Surrogate-model predictions.

ML-DFT-r2SCAN run on orthorhombic BaPdZn₂ [Cmcm] finished: sunlight absorbed by an opaque piece = 37.2 %
ML-DFT-r2SCAN run on tetragonal PtSn₄Cu₄ [I4/mmm] finished: sunlight absorbed by an opaque piece = 24.8 %